Estimates from a network trained on simulations (not simulated directly):

[ML-r2SCAN+rVV10] RbTcH2Br8 [P-3m1]: plasma energy = 1.1 eV
[ML-r2SCAN] orthorhombic RhSb [Pnma, No. 62]: plasma energy = 3.6 eV
[ML-r2SCAN] cubic Mg4Ru7Sb6 [Im-3m, No. 229]: plasma energy = 2.1 eV
[ML-r2SCAN] monoclinic Ba2Ni2In3 [C2/m, No. 12]: plasma energy = 3.2 eV
[ML-r2SCAN] tetragonal Fe6Co2Ni8Pt6Rh [P4/mmm, No. 123]: plasma energy = 5.4 eV
[ML-r2SCAN] orthorhombic Ti2Zn3Ga [Pmm2, No. 25]: plasma energy = 3.1 eV
[ML-r2SCAN] orthorhombic YRhSi2 [Amm2, No. 38]: unscreened plasma frequency ω_p from the r²SCAN functional = 4.6 eV
[ML-r2SCAN] triclinic Fe5Pr4Ga2 [P-1, No. 2]: plasma energy = 1.7 eV
[ML-r2SCAN] Mg6RhPd [I4/mmm]: plasma energy = 5.7 eV
[ML-r2SCAN] Ta2CH [P3m1]: unscreened plasma frequency ω_p from the r²SCAN functional = 6.0 eV
[ML-r2SCAN] tetragonal Y2AgGa3Ge4 [P-4m2, No. 115]: plasma energy = 4.6 eV
[ML-r2SCAN] orthorhombic AgPt8Mg2 [Immm, No. 71]: plasma energy = 3.9 eV
[ML-r2SCAN] orthorhombic NiCuZn [Imm2, No. 44]: plasma energy = 6.5 eV
[ML-r2SCAN] orthorhombic TiTa6Sn [Amm2, No. 38]: plasma energy = 3.5 eV
[ML-r2SCAN] monoclinic SrLaC4 [C2/m, No. 12]: plasma energy = 3.9 eV
[ML-r2SCAN] Sc10Al3GaSb2 [Cmmm]: plasma energy = 1.5 eV
[ML-r2SCAN] rhombohedral Hf3Sc2VCo8Si8 [R-3m, No. 166]: plasma energy = 1.9 eV
[ML-r2SCAN] tetragonal Sr2MnRh4Ga3 [P-4m2, No. 115]: plasma energy = 2.6 eV
[an ML model of the bands' velocities (r2SCAN, with PBEsol's spin-orbit correction)] PtAuZn4 [P21]: unscreened plasma frequency ω_p from the r²SCAN functional = 5.6 eV
[ML-r2SCAN] tetragonal MgSc8 [I4/mmm, No. 139]: plasma energy = 2.1 eV
[ML-r2SCAN] hexagonal Sr2Mg2Ga4ReW [P63mc, No. 186]: plasma energy = 2.8 eV
[ML-r2SCAN] cubic Ca4PdPtAu [P-43m, No. 215]: plasma energy = 3.7 eV
[ML-r2SCAN+rVV10] orthorhombic La8P3FSe4 [Cmm2, No. 35]: plasma energy = 3.0 eV
[ML-r2SCAN] LaRhCuAl5 [Imm2]: plasma energy = 4.7 eV
[ML-r2SCAN] YCoNiP2 [I-4m2]: plasma energy = 4.0 eV
[ML-r2SCAN] tetragonal HfAgSn2 [P4/mmm, No. 123]: plasma energy = 5.6 eV
[ML-r2SCAN] monoclinic ZnSb2P [Cm, No. 8]: plasma energy = 3.4 eV
[ML-r2SCAN] LaPd4Au2 [I4/mmm]: plasma energy = 4.0 eV
[ML-r2SCAN] orthorhombic Sc2Se [Pnma, No. 62]: plasma energy = 1.9 eV
[ML-r2SCAN] cubic Ba2PtMg6Sb [Im-3m, No. 229]: plasma energy = 2.6 eV
[ML-r2SCAN, from the Fermi surface] cubic NiPt6Al [Fm-3m, No. 225]: average unscreened plasma frequency = 4.8 eV
[ML-r2SCAN] Y4PtPd3 [Pmm2]: plasma energy = 4.3 eV